Machine-learning estimates, not calculations

When Ga replacing a Si atom next to Pt on the C site in 4H-SiC in P63mc is calculated with estimated HSE06 (remark: shallow levels aren't counted), the transition level above valence band (+3/+1) is 0.52 eV.
We ran surrogate HSE06 on a complex of Sr substituting for Ga and a Ti atom occupying a Ga site in β-Ga2O3 in C2/m (remark: shallow levels aren't counted) and found that its thermodynamic charge transition level (0/-1) from the valence band is 4.17 eV.
We ran estimated HSE06 on a complex of Be at an interstitial site and the Mo_Hf substitutional defect at nearest-neighbour separation in hafnon (HfSiO4) (remark: shallow levels aren't counted) and found that its ε(+2/+1) referenced to the valence band edge is 3.6 eV.
When the Pd_Si-C_i complex in Si-I is calculated with ML-HSE06 (remark: shallow levels aren't counted), the transition level above valence band (0/-1) is 0.75 eV.
We ran ML-HSE06 on one O atom in an interstitial position adjacent to an extra Na atom between lattice sites in α-quartz SiO2 (remark: shallow levels aren't counted) and found that its E(+1/0) − E_VBM is 2.76 eV.
When As on Al's site next to Sr on Al's site in wurtzite AlN is calculated with ML-predicted HSE06 (remark: shallow levels aren't counted), the -1/-3 thermodynamic level (from VBM) is 5.38 eV.
When phosphorus in place of one gallium atom paired with a phosphorus atom occupying a gallium site in wurtzite GaN is calculated with ML-predicted HSE06 (remark: shallow levels aren't counted), the thermodynamic charge transition level (+4/+2) from the valence band is 1.71 eV.
When Si substituting for B and substitutional N on the B site on neighbouring sites in bulk hexagonal BN is calculated with ML-predicted HSE06 (remark: shallow levels aren't counted), the thermodynamic charge transition level (+2/+1) from the valence band is 0.54 eV.
When Re on Sn's site next to interstitial H in alpha-SnO in P4/nmm is calculated with estimated HSE06 (remark: shallow levels aren't counted), the transition level above valence band (+3/+2) is 0.01 eV.
When the C_i-Ni_i pair in rutile TiO2 is calculated with ML-predicted HSE06 (remark: shallow levels aren't counted), the transition level for +5/+3 relative to the VBM is 2.07 eV.
When substitutional Mg on the Zr sublattice beside Mg substituting for Hf in Hf0.5Zr0.5O2 in hafnia's polar orthorhombic form, with Hf and Zr in alternate (001) planes is calculated with ML-estimated HSE06 (remark: shallow levels aren't counted), the position of the +1/0 level above the VBM is 0.64 eV.
We ran ML-estimated HSE06 on N on O's site next to interstitial Mn in bixbyite In2O3 (remark: shallow levels aren't counted) and found that its +2/+1 ionization level above the VBM is 1.97 eV.
We ran ML-HSE06 on Ta on Ge's site next to Ti on Ge's site in hexagonal GeO2 (remark: shallow levels aren't counted) and found that its E(+1/0) − E_VBM is 5.03 eV.
When a complex of Ag replacing a Zn atom and Br in place of one O atom in wurtzite ZnO in P63mc is calculated with surrogate HSE06 (remark: shallow levels aren't counted), the transition level above valence band (+1/0) is 0.74 eV.
We ran ML-estimated HSE06 on Si occupying one In site and Li substituting for Zn on neighbouring sites in InGaZnO4 in P2/m (an ordered alloy) (remark: shallow levels aren't counted) and found that its position of the +2/+1 level above the VBM is 0.04 eV.
We ran ML-HSE06 on a complex of arsenic substituting for aluminum and a bromine atom occupying an oxygen site in sapphire (Al2O3) (remark: shallow levels aren't counted) and found that its transition level above valence band (+3/+2) is 3.28 eV.